Surrogate-model predictions

polar orthorhombic HfO2, substitutional W on the Hf site paired with substitutional W on the Hf site at nearest-neighbour distance | ML-HSE06 (remark: shallow levels aren't counted) | thermodynamic 0/-1 level above the valence band 4.73 eV